# A fitted model's guesses for known or invented materials

Within ML-r²SCAN, the (100) surface plane of Li₂ZnSiTe₃O (P1, triclinic) is found to have a surface energy σ of 0.3 J m⁻².

The (112) surface plane of As₃Au (I4/mmm, tetragonal) was studied in ML-r²SCAN, where its surface energy σ equals 0.3 J m⁻².

Within ML-r²SCAN, the (211) surface of Ti2Te2O7 (Fd-3m) is found to have a surface energy σ of 0.3 J m⁻².

Within ML-r²SCAN, the (11-23) surface plane of SnNiO₃ (R3c, rhombohedral) is found to have a surface energy σ of 1.7 J m⁻².

The (0001) surface plane of KBa₂RuNb₂O₉ (P-3m1, trigonal) was studied in ML-r²SCAN, where its surface energy σ equals 1.1 J m⁻².

Within ML-r²SCAN, the (210) surface of SnO2 (Fd-3m) is found to have a surface energy σ of 1.1 J m⁻².

The (110) surface of FeMo2O4 (I41/a) was studied in ML-r²SCAN+U, where its surface energy σ equals 1.4 J m⁻².

Within ML-rev-vdW-DF2, the (110) surface plane of Y₅MgS₆ (C2/m, monoclinic) is found to have a surface energy σ of 1.0 J m⁻².

The (10-10) surface plane of Nb₃S₄ (P6₃/m, hexagonal) was studied in ML-r²SCAN+rVV10, where its surface energy σ equals 1.0 J m⁻².

Within ML-r²SCAN+rVV10, the (001) surface of Ba2Mg3 (Immm) is found to have a surface energy σ of 0.4 J m⁻².

Within ML-r²SCAN, the (111) surface plane of NiCu₂Zn (Fm-3m, cubic) is found to have a surface energy σ of 1.8 J m⁻².

Within ML-PBEsol, the (221) surface of MnPd6Pt (Fm-3m) is found to have a surface energy σ of 1.9 J m⁻².